Values estimated by a neural network for possibly hypothetical materials (not calculations)

According to ML-r²SCAN+rVV10, Sr5Al6Cu3Ag2Se19 (space group P-4m2) has a reflectance (633 nm) of 14.7 %.